Estimated by a model fitted to DFT

- monoclinic hafnium oxide in P21/c, #14, pair made of a N interstitial defect and a Sn dopant on a Hf site: ML-predicted HSE06 association energy for Sn_Hf[0] + N_i[1-] -> (Sn_Hf-N_i)[1-] (positive if bound) 0.22 eV